{"formula": "GaAs/Hg0.125Zn0.6875Cd0.0625Mg0.125S0.9375Se0.0625 heterostructure, strained to InP (001)", "xc": "ML-HSE06 + SOC", "remark": "this method failed a lab check", "valence band offset of GaAs with respect to Hg0.125Zn0.6875Cd0.0625Mg0.125S0.9375Se0.0625 [eV]": 1.19}
{"formula": "In0.3125Ga0.6875As0.375Sb0.625/Al0.125Ga0.875As0.1875Sb0.8125 on GaSb(110)", "xc": "ML-HSE06 + SOC", "remark": "this method failed a lab check", "valence band offset of In0.3125Ga0.6875As0.375Sb0.625 with respect to Al0.125Ga0.875As0.1875Sb0.8125 [eV]": -0.05}
{"formula": "Si/Al0.5625Ga0.4375Sb on GaSb(001)", "xc": "ML-HSE06 + SOC", "remark": "this method failed a lab check", "valence band offset of Si with respect to Al0.5625Ga0.4375Sb [eV]": -0.06}
{"formula": "Si1−xGex (x = 0.375)/AlAs1−xPx (x = 0.5625) heterostructure, strained to Si0.25Ge0.75 (001)", "xc": "ML-HSE06 + SOC", "remark": "this method failed a lab check", "valence band offset of Si0.625Ge0.375 with respect to AlAs0.4375P0.5625 [eV]": 0.87}
{"formula": "InxGa1−xAs (x = 0.5625)/AlAs heterostructure, strained to InP (001)", "xc": "ML-HSE06 + SOC", "remark": "this method failed a lab check", "valence band offset of In0.5625Ga0.4375As with respect to AlAs [eV]": 0.41}
{"formula": "GaAs1−xPx (x = 0.25)/Al0.25Ga0.75As0.4375P0.5Sb0.0625 heterostructure, strained to GaAs (110)", "xc": "ML-HSE06 + SOC", "remark": "this method failed a lab check", "valence band offset of GaAs0.75P0.25 with respect to Al0.25Ga0.75As0.4375P0.5Sb0.0625 [eV]": 0.13}
{"formula": "ZnTe/MgTe heterostructure, strained to Cd0.3125Mg0.6875S0.1875Te0.8125 (001)", "xc": "ML-HSE06 + SOC", "remark": "this method failed a lab check", "valence band offset of ZnTe with respect to MgTe [eV]": 0.85}
{"formula": "InxGa1−xAs (x = 0.3125)/AlAs1−xPx (x = 0.0625) heterostructure, strained to GaAs (001)", "xc": "ML-HSE06 + SOC", "remark": "this method failed a lab check", "valence band offset of In0.3125Ga0.6875As with respect to AlAs0.9375P0.0625 [eV]": 0.73}
{"formula": "In0.1875Al0.125Ga0.6875As0.125P0.875/In0.125Ga0.875As on InAs(001)", "xc": "ML-HSE06 + SOC", "remark": "this method failed a lab check", "valence band offset of In0.1875Al0.125Ga0.6875As0.125P0.875 with respect to In0.125Ga0.875As [eV]": -0.23}
{"formula": "Si1−xGex (x = 0.9375)/Si1−xGex (x = 0.375) heterostructure, strained to Ge (001)", "xc": "ML-HSE06 + SOC", "remark": "this method failed a lab check", "valence band offset of Si0.0625Ge0.9375 with respect to Si0.625Ge0.375 [eV]": 0.30}
{"formula": "In0.5625Ga0.4375As0.875P0.125/Al0.375Ga0.625As0.375Sb0.625 on InAs(110)", "xc": "ML-HSE06 + SOC", "remark": "this method failed a lab check", "valence band offset of In0.5625Ga0.4375As0.875P0.125 with respect to Al0.375Ga0.625As0.375Sb0.625 [eV]": -0.25}
{"formula": "GaAs0.375P0.625/Al0.3125Ga0.6875As on Ge(110)", "xc": "ML-HSE06 + SOC", "remark": "this method failed a lab check", "valence band offset of GaAs0.375P0.625 with respect to Al0.3125Ga0.6875As [eV]": -0.02}
{"formula": "InAs/In0.5625Al0.3125Ga0.125As heterostructure, strained to InP (001)", "xc": "ML-HSE06 + SOC", "remark": "this method failed a lab check", "valence band offset of InAs with respect to In0.5625Al0.3125Ga0.125As [eV]": 0.30}
{"formula": "GaAs1−xSbx (x = 0.75)/Al0.8125Ga0.1875As0.25Sb0.75 heterostructure, strained to InP (001)", "xc": "ML-HSE06 + SOC", "remark": "this method failed a lab check", "valence band offset of GaAs0.25Sb0.75 with respect to Al0.8125Ga0.1875As0.25Sb0.75 [eV]": 0.36}
{"formula": "Al0.5625Ga0.4375As0.4375Sb0.5625/AlxGa1−xP (x = 0.75) heterostructure, strained to Al0.375Ga0.625P (001)", "xc": "ML-HSE06 + SOC", "remark": "this method failed a lab check", "valence band offset of Al0.5625Ga0.4375As0.4375Sb0.5625 with respect to Al0.75Ga0.25P [eV]": 1.63}
{"formula": "MgS1−xTex (x = 0.125)/In0.4375Ga0.5625As0.8125P0.1875 heterostructure, strained to In0.5Ga0.5P (110)", "xc": "ML-HSE06 + SOC", "remark": "this method failed a lab check", "valence band offset of MgS0.875Te0.125 with respect to In0.4375Ga0.5625As0.8125P0.1875 [eV]": -1.67}